Crystal & Space group & Case & Functional & Four-phonon percentage of the total scattering rate of heat-carrying phonons \\
\hline
Hg2MnWO6 & P-1 & at 300 K & ML-r2SCAN+U & 15.6 \\
Mg2TiMnRh4O12 & P-1 & at 300 K & ML-r2SCAN+U & 3.35 \\
Ag2Ga2Te3Se & C2 & at 300 K & ML-r2SCAN+rVV10 & 27.3 \\
KRbCu4Au4I2O12 & P6/mmm & at 300 K & ML-r2SCAN+rVV10 & 13.3 \\
Na3MoO4I & P4/nmm & at 300 K & ML-r2SCAN meta-GGA & 20.2 \\
Ba2Fe2OSe2F2 & I4/mmm & at 300 K & ML-r2SCAN meta-GGA & 12.9 \\
Tm2O3 & Ia-3 & at 300 K & ML-r2SCAN meta-GGA & 2.31 \\
Li8RuO6 & R-3 & at 300 K & ML-r2SCAN meta-GGA & 7.4 \\
Ba3GeBiBr2N3 & P-1 & at 300 K & ML-r2SCAN+rVV10 & 12.4 \\
La3TaO7 & Cmcm & at 300 K & ML-r2SCAN meta-GGA & 17.5 \\
ScGeCl3 & R-3 & at 300 K & ML-r2SCAN+rVV10 & 11.5 \\
NaSrZrVO6 & P-1 & at 300 K & ML-r2SCAN+U & 18.7 \\
KPb2Mg2V3O12 & I41/acd & at 300 K & ML-r2SCAN+U & 10.6 \\
BaMg2In2P4 & Cm & at 300 K & ML-r2SCAN meta-GGA & 10.5 \\
YLu3N4 & P2/c & at 300 K & ML-r2SCAN meta-GGA & 6.8 \\
Rb2PbO3 & P63/mcm & at 300 K & ML-r2SCAN meta-GGA & 8.1 \\
Mg3Fe2Ge3O12 & Ia-3d & at 300 K & ML-r2SCAN meta-GGA & 17.6 \\
NaYS2 & R-3m & at 300 K & ML-r2SCAN+rVV10 & 11.1 \\
YV4Ag3Te3O21 & C2 & at 300 K & ML-r2SCAN+U & 18.2 \\
Sr2CdGa12Sb2P12 & Imma & at 300 K & ML-r2SCAN+rVV10 & 13.5 \\
Cu2FeGdO5 & P21/m & at 300 K & ML-r2SCAN+U & 6.8 \\
KMg2In2GeP4 & C2/m & at 300 K & ML-r2SCAN+rVV10 & 13.8 \\
Ca3Ga2P4 & C2/c & at 300 K & ML-r2SCAN meta-GGA & 11.0 \\
Mg16OS15 & I-43m & at 300 K & ML-r2SCAN meta-GGA & 7.6 \\